# Estimates from a network trained on simulations for real and hypothetical materials (not simulated directly)

melt-quenched amorphous Ta12Ge4Te84
functional: ML-r2SCAN with HSE06's shift
remark: a learned potential made the glass; this method failed a lab check
predicted Tauc gap: 0.71 eV